Machine-learning estimates, not calculations

{"formula": "c-Si", "case": "Ga–Al complex (Ga(Si)–Al(Si))", "xc": "surrogate HSE", "binding energy (positive if they attract) (Fermi level at the conduction band's bottom) [eV]": -0.67}
{"formula": "rocksalt MgO", "case": "F–As complex (F(O)–As(O))", "xc": "estimated HSE", "remark": "shallow levels aren't counted", "transition level above valence band (+6/+4) [eV]": 0.08}
{"formula": "cubic ZnTe", "sg": "F-43m", "case": "Fe–Ca complex (Fe(i)–Ca(Zn))", "xc": "surrogate HSE", "binding energy (positive if they attract) (Ca_Zn(0) + Fe_i(0) → Ca_Zn–Fe_i(0)) [eV]": 0.16}
{"formula": "rutile SnO2", "sg": "P42/mnm", "case": "Y–Sb complex (Y(Sn)–Sb(Sn))", "xc": "estimated HSE", "binding energy (positive if they attract) (Sb_Sn(+1) + Y_Sn(-1) → Sb_Sn–Y_Sn(0)) [eV]": 0.57}
{"formula": "zincblende GaP", "sg": "F-43m", "case": "Sc–Re complex (Sc(Ga)–Re(Ga))", "xc": "ML-predicted HSE", "binding energy (positive if they attract) (Re_Ga(+1) + Sc_Ga(0) → Re_Ga–Sc_Ga(+1)) [eV]": 0.14}
{"formula": "HfO2", "sg": "Pca21", "case": "Ca on Hf's site next to N on O's site", "xc": "estimated HSE", "remark": "shallow levels aren't counted", "transition level above valence band (0/-1) [eV]": 2.25}
{"formula": "cubic Sc2O3", "sg": "Ia-3", "case": "Fe on Sc's site next to interstitial H", "xc": "ML-HSE", "binding energy (positive if they attract) (Fe_Sc(+2) + H_i(+1) → Fe_Sc–H_i(+3)) [eV]": -0.44}
{"formula": "cubic diamond (C)", "case": "Cr–Ag complex (Cr(i)–Ag(C))", "xc": "ML-predicted HSE", "binding energy (positive if they attract) (Ag_C(-3) + Cr_i(+1) → Ag_C–Cr_i(-2)) [eV]": 4.84}
{"formula": "quartz (SiO2)", "sg": "P3221", "case": "N–F complex (N(i)–F(i))", "xc": "estimated HSE", "binding energy (positive if they attract) (between neutral defects) [eV]": 3.17}
{"formula": "α-quartz GeO2", "case": "Ti–Ca complex (Ti(Ge)–Ca(Ge))", "xc": "surrogate HSE", "remark": "shallow levels aren't counted", "transition level above valence band (0/-1) [eV]": 2.43}
{"formula": "2H-WSe2", "sg": "P63/mmc", "case": "Mo on W's site next to Sr on W's site", "xc": "estimated HSE", "binding energy (positive if they attract) (Mo_W(0) + Sr_W(-2) → Mo_W–Sr_W(-2)) [eV]": -0.1}
{"formula": "wurtzite GaN", "case": "C–Ag complex (C(i)–Ag(Ga))", "xc": "ML-predicted HSE", "binding energy (positive if they attract) (Ag_Ga(-1) + C_i(+1) → Ag_Ga–C_i(0)) [eV]": 2.5}